Surrogate-model predictions

With ML-predicted HSE06, we obtain for a complex of P at a C site and an extra, interstitial Fe atom in 3C-SiC (remark: shallow levels aren't counted) a transition level above valence band (+2/+1) of 1.34 eV. With ML-predicted HSE06, we obtain for Zr occupying one Si site in the first coordination shell of a single N interstitial in α-quartz SiO2 (remark: shallow levels aren't counted) a ε(0/-1) above the valence band maximum of 3.77 eV. With surrogate HSE06, we obtain for Na occupying one Ga site and Sn substituting for Ga side by side in wurtzite GaN (remark: shallow levels aren't counted) a position of the 0/-1 level above the VBM of 0.76 eV. With ML-estimated HSE06, we obtain for an extra H atom between lattice sites directly beside one Cu atom in place of a host Hf atom in HfO2 in Pca21 (remark: shallow levels aren't counted) a (-2/-4) level measured from the valence band maximum of 4.76 eV. Calculations on Ga at an Al site next to Sn at an Al site in wurtzite AlN in P63mc with ML-HSE06 (remark: shallow levels aren't counted) yield a +1/-1 thermodynamic level (from VBM) of 4.49 eV. With surrogate HSE06, we obtain for the nearest-neighbour configuration of S occupying one N site and B at a site normally held by Si in β-Si3N4 (remark: shallow levels aren't counted) a 0/-2 charge-state transition energy above the VBM of 5.31 eV. Calculations on a complex of an interstitial Ni atom and Al on the O sublattice at nearest-neighbour separation in alpha-Al2O3 with surrogate HSE06 (remark: shallow levels aren't counted) yield a (+1/0) level measured from the valence band maximum of 4.56 eV. With ML-estimated HSE06, we obtain for Se on the O sublattice in the first coordination shell of a single Ni interstitial in rutile GeO2 (remark: shallow levels aren't counted) a ε(+1/0) above the valence band maximum of 3 eV. Calculations on substitutional N on the O site immediately neighbouring an extra K atom between lattice sites in β-Ga2O3 with ML-HSE06 (remark: shallow levels aren't counted) yield a +2/+1 ionization level above the VBM of 1.4 eV. Calculations on a La_Ga substitution beside Ag substituting for Ga in InGaZnO4 in P2/m (an ordered alloy) with ML-HSE06 (remark: shallow levels aren't counted) yield a -1/-2 charge-state transition energy above the VBM of 1.55 eV. Calculations on substitutional Sc on the Ge sublattice paired with a Si vacancy in zinc-blende SiGe in F-43m (an ordered alloy) with ML-predicted HSE06 (remark: shallow levels aren't counted) yield a transition level above valence band (+1/0) of 0.05 eV. With ML-estimated HSE06, we obtain for a nearest-neighbor pair of a Cr interstitial and substitutional Zn on the Ga sublattice in zinc-blende GaP in F-43m (remark: shallow levels aren't counted) a 0/-1 charge-state transition energy above the VBM of 1.88 eV.